These calculated values have been blurred a little, so none is exact

With approximate HSE06, we obtain for Ti(i), q = +2 in bixbyite Y2O3 (unpaired electrons: 2) a migration energy (in all three dimensions) of 2.11 eV. Calculations on K atom at an interstitial site with charge +1 in β-Si3N4 with approximate r2SCAN yield a rate-limiting migration barrier (along [0 0 1]) of 0.33 eV. Calculations on diffusing Ga interstitials in the +1 charge state in SiO2 (α-quartz) with approximate r2SCAN yield a migration barrier (along [0 0 1]) of 0.15 eV. With approximate r2SCAN, we obtain for interstitial Ru in the 0 charge state in diamond (unpaired electrons: 2) (remark: If the spin changes on the way, to 0 unpaired electrons, the barrier in r2SCAN could be as low as 4.01 eV; If the spin changes on the way, to 0 unpaired electrons, the barrier in HSE06 could be as low as 3.85 eV) an energy barrier for diffusion (excluding formation) (in all three dimensions) of 4.34 eV. Calculations on Sn_Y with a neighbouring V_Y, q = -2 in YOF (rhombohedral) with approximate HSE06 yield an energy barrier for diffusion (excluding formation) (within the (0 0 1) plane) of 3.57 eV. Calculations on Cl substituting O and migrating via a O vacancy carrying total charge +3 in In2O3 (bixbyite) with approximate r2SCAN yield a migration barrier (in all three dimensions) of 2.09 eV. Calculations on Cl on the O site paired with a O vacancy with charge +3 in MgO (rock-salt) with approximate r2SCAN yield a diffusion barrier (in all three dimensions) of 1.87 eV. Calculations on P_Si bound to a nearest-neighbour Si vacancy carrying total charge 0 in 3C-SiC (unpaired electrons: 1) with approximate r2SCAN yield a diffusion barrier (in all three dimensions) of 4.35 eV. Calculations on mobile interstitial O in the 0 charge state in CdTe [F-43m] (zinc-blende) with approximate HSE06 yield a migration barrier (in all three dimensions) of 0.76 eV. Calculations on diffusing Mo interstitials with charge 0 in zinc-blende ZnTe with approximate r2SCAN (remark: The search reached its limit of time before it had tried every likely hop, so a lower path is likelier than usual; At the highest saddle the closed shell isn't the lowest electronic state; If the spin changes on the way, to 4 unpaired electrons, the barrier in r2SCAN could be as low as 0.58 eV; If the spin changes on the way, to 4 unpaired electrons, the barrier in HSE06 could be as low as 0.59 eV; If the spin changes on the way, to 2 unpaired electrons, the barrier in r2SCAN in the smaller cell could be as low as 1.16 eV) yield a migration energy (in all three dimensions) of 1.75 eV. With approximate r2SCAN, we obtain for migration of interstitial Ru in InP [F-43m] (zinc-blende, charge +1, unpaired electrons: 3) (remark: The search reached its limit of time before it had tried every likely hop, so a lower path is likelier than usual) a migration barrier (in all three dimensions) of 0.23 eV. With approximate r2SCAN, we obtain for Si migration by the vacancy mechanism in W [Im-3m] (bcc, on W's site, paired with a vacancy of W) an energy barrier for diffusion (excluding formation) (in all three dimensions) of 1.98 eV. With approximate HSE06, we obtain for In migration by the interstitial mechanism in HfZrO4 [Pc] (ordered ferroelectric, charge +3) (remark: r2SCAN's barrier changed by +0.40 eV from the smaller supercell to the larger, so it may not be converged in the cell's size) a migration barrier (along [1 0 0]) of 2.23 eV. With approximate r2SCAN, we obtain for the +2 state of interstitial Hf in ZnS (zinc-blende) a migration barrier (in all three dimensions) of 1.02 eV. With approximate r2SCAN, we obtain for interstitial Na [+1] in Cu2O [Pn-3m] (cuprite) a migration enthalpy (in all three dimensions) of 0.25 eV. With approximate HSE06, we obtain for vacancy-mediated lanthanum diffusion in AlN [P63mc] (wurtzite, on Al's site, paired with a vacancy of Al, charge -3) a migration barrier (within the (0 0 1) plane) of 2.73 eV.